Rough figures, taken from calculations and perturbed at random.

When a GaGeTe/PbI$_2$ van der Waals heterostructure (remark: this method failed a lab check: barrier for holes) is treated with approximate r2SCAN+rVV10 with HSE06 band edges, the band offset VBM(bottom layer) − VBM(top layer) is -1.65 eV.
Checked the approximate r2SCAN+rVV10 with HSE06 band edges band offset VBM(bottom layer) − VBM(top layer) for HfNBr on GaS (remark: this method failed a lab check: barrier for holes) and got 0.3 eV.
For the band offset VBM(bottom layer) − VBM(top layer) for a phosphorene/Mo$_{0.75}$W$_{0.25}$S$_2$ van der Waals heterostructure (remark: this method failed a lab check: barrier for holes), the approximate r2SCAN+rVV10 with HSE06 band edges value is about -0.5 eV.
[approximate r2SCAN+rVV10 with HSE06 band edges] The band offset VBM(bottom layer) − VBM(top layer) for a WSi$_2$N$_4$/In2Se3-oct van der Waals heterostructure (remark: this method failed a lab check: barrier for holes) is -0.76 eV.
The predicted band offset VBM(bottom layer) − VBM(top layer) for WSi2N4 on SnSe (remark: this method failed a lab check: barrier for holes), using approximate r2SCAN+rVV10 with HSE06 band edges, is 1.37 eV.
Density functional theory with approximate r2SCAN+rVV10 with HSE06 band edges puts the band offset VBM(bottom layer) − VBM(top layer) for a GaGeTe/BiI$_3$ van der Waals heterostructure (remark: this method failed a lab check: barrier for holes) at about -1.05 eV.
For reference, the approximate r2SCAN+rVV10 with HSE06 band edges band offset VBM(bottom layer) − VBM(top layer) for a SnSe/BiTeI van der Waals heterostructure (remark: unreliable, as it has next to no gap; this method failed a lab check: barrier for holes) is -1.20 eV.
The approximate r2SCAN+rVV10 with HSE06 band edges number for the band offset VBM(bottom layer) − VBM(top layer) of a MoTe$_2$/PtS$_2$ van der Waals heterostructure (remark: this method failed a lab check: barrier for holes) is -1.2 eV.
Q: What is the approximate r2SCAN+rVV10 with HSE06 band edges band offset VBM(bottom layer) − VBM(top layer) for PbO on PtSe2 (remark: this method failed a lab check: barrier for holes)? A: -0.13 eV.
Density functional theory with approximate r2SCAN+rVV10 with HSE06 band edges puts the band offset VBM(bottom layer) − VBM(top layer) for a PtTeS/WSe$_2$ van der Waals heterostructure (remark: unreliable, as it has next to no gap; this method failed a lab check: barrier for holes) at about 1.6 eV.
Approximate r2SCAN+rVV10 with HSE06 band edges puts the band offset VBM(bottom layer) − VBM(top layer) for Mo0.5W0.5Se2 on PtS2 (remark: this method failed a lab check: barrier for holes) at -1.24 eV.
Going by approximate r2SCAN+rVV10 with HSE06 band edges, the band offset VBM(bottom layer) − VBM(top layer) for a WSe$_2$/Cu$_2$WS$_4$ van der Waals heterostructure (remark: this method failed a lab check: barrier for holes) should be about -1.0 eV.
The short answer is that the approximate r2SCAN+rVV10 with HSE06 band edges band offset VBM(bottom layer) − VBM(top layer) for a Mo$_{0.25}$W$_{0.75}$S$_2$/WSeS van der Waals heterostructure (remark: this method failed a lab check: barrier for holes) is 0.55 eV.
Based on approximate r2SCAN+rVV10 with HSE06 band edges, the band offset VBM(bottom layer) − VBM(top layer) for a SnSe$_2$/InSe van der Waals heterostructure (remark: this method failed a lab check: barrier for holes) is estimated at 0.0 eV.
